Predictions of a model fitted to DFT for materials that may not exist (not first-principles results):

With ML-r2SCAN, we obtain for monoclinic Sn2In7Ca2 in C2/m, no. 12 a 700–1350 nm absorption cross section per volume of a sphere in water in the small-particle limit of 2.17 μm²/μm³. With ML-r2SCAN+rVV10 and r2SCAN, we obtain for cubic VAg3Se4 in P-43m, no. 215 a highest figure of merit for piezoelectric energy harvesting of 0.76 GPa. With ML-r2SCAN, we obtain for cubic SnRhRuY in F-43m, no. 216 a predicted SOC-corrected band gap of 0.00 eV. With ML-r2SCAN, we obtain for hexagonal Rh6As5O15F3 in P63/m, no. 176 a phonon cut-off frequency ν_max of 826 cm^-1. With ML-r2SCAN+U, we obtain for orthorhombic CrPd2SbO8 in Cmmm, no. 65 a predicted minimum vertical gap between the valence and conduction bands of 0.29 eV. Calculations on a TbAs(100)/Ti3SiN(100) [Pm-3m] junction with ML-r2SCAN+rVV10 yield a junction contact potential of 0.15 eV. Calculations on amorphous Si39B35Sr26 oxide with ML-r2SCAN with HSE06's shift (remark: a learned potential made the glass; this method failed a lab check) yield a refractive index at 633 nm of 1.566. Calculations on Na2PtP2O7 in C2/c with ML-r2SCAN yield a band-gap shift per unit pressure of 11 meV/GPa. With ML-r2SCAN, we obtain for monoclinic Cu2Y3Si3 in C2/m, no. 12 an ε_2^inter(1 eV) of 25.8. Calculations on orthorhombic AuZr3S in Cmcm, no. 63 with ML-r2SCAN yield a longitudinal sound velocity v_L of 4.80 km s⁻¹. Calculations on Mn2NbBi12Pt9 in P2/c with ML-r2SCAN yield an ε_2^inter(1.5 eV) of 32.4. Calculations on orthorhombic RhSr4SbO8 in Cmmm, no. 65 (at a temperature of 300 K) with ML-r2SCAN yield a κ-weighted median phonon relaxation time of 2.47 ps. With ML-r2SCAN, we obtain for CaIr5Sn2 in Immm a ρλ of 14.2 ×10⁻¹⁶ Ω m². With ML-r2SCAN, we obtain for orthorhombic Au2Pd3Ga6Mg3Y8 in Cmmm, no. 65 an ε_2^inter(3 eV) of 11.6. Calculations on Ir2Pd6Au4O15 in R3m with ML-r2SCAN+U yield a net spin moment of 0.002 μB per atom. With ML-r2SCAN, we obtain for triclinic WMg2N3 in P-1, no. 2 a predicted spin-orbit-corrected direct band-gap energy of 1.08 eV. Calculations on N on Sn's site in Na4SnSe4 in P-421c with ML-HSE06 (remark: further charges may be stable) yield a transition level ε(0/+) measured down from the CBM of 1.18 eV. With ML-r2SCAN, we obtain for Ni6IrCu in Fm-3m a T_lum (film thickness 10 nm) of 18.5 %. With ML-r2SCAN, we obtain for Cu2PtRuO5 in P-31m a universal anisotropy factor A_U of 4.2. With ML-r2SCAN, we obtain for orthorhombic Cu2Tl2Se3 in Pnma, no. 62 a cell volume per atom of 24.5 Å3/atom. With ML-r2SCAN shifted to the HSE06 gap, we obtain for orthorhombic Y2Sb4O13 in C2221, no. 20 an Abbe number of 36.3. Calculations on orthorhombic PdLa3Ge2 in Pnma, no. 62 with ML-r2SCAN yield an elastic stiffness C44 of 30.2 GPa. Calculations on orthorhombic ordered Ti0.5Zr0.5O in Cmc21, no. 36 with ML-r2SCAN+U+rVV10 yield a cell volume per atom of 11.8 Å3/atom. Calculations on rhombohedral BiSrBa3O6 in R-3, no. 148 with ML-r2SCAN yield an average speed of sound of 2.65 km s⁻¹.